# Machine-learning estimates for possibly hypothetical materials (not first-principles results)

According to ML-DFT-r2SCAN, Ni$_{3}$SbSe$_{2}$ in P6$_{3}$/mmc has a room-temperature resistivity of 33.3 μΩ·cm. At the ML-DFT-PBEsol level, NaCl-type GdTe shows a room-temperature resistivity of 33.9 μΩ·cm. At the ML-DFT-r2SCAN level, Sr$_{2}$ZrNi$_{2}$ in P4/mbm shows a room-temperature resistivity of 70 μΩ·cm. At the ML-DFT-r2SCAN level, FeNi3Bi8 in P2/m shows a room-temperature resistivity of 32.1 μΩ·cm. At the ML-DFT-r2SCAN level, La$_{2}$Ga$_{3}$CuSi$_{6}$ in P6/mmm shows a room-temperature resistivity of 28.1 μΩ·cm. According to ML-DFT-PBEsol, Ba$_{6}$ZnGa$_{2}$ in Immm has a room-temperature resistivity of 218 μΩ·cm. At the ML-DFT-PBEsol level, NaCo4Si2 in P4/nmm, tetragonal shows a room-temperature resistivity of 22.8 μΩ·cm. According to ML-DFT-PBEsol, Co$_{3}$Pd in Imm2 has a room-temperature resistivity of 3.53 μΩ·cm. According to ML-DFT-r2SCAN, Mg$_{4}$PtAg$_{3}$ in P4/mmm has a room-temperature resistivity of 5.3 μΩ·cm. According to ML-DFT-PBEsol, TiHf$_{3}$C$_{4}$ in Cmmm has a room-temperature resistivity of 14.2 μΩ·cm. According to ML-DFT-r2SCAN, Dy$_{2}$MgLa$_{2}$ in P4/mbm has a room-temperature resistivity of 123 μΩ·cm. At the ML-PBEsol + SOC level, TiSi in Pnma shows a room-temperature resistivity of 21.5 μΩ·cm.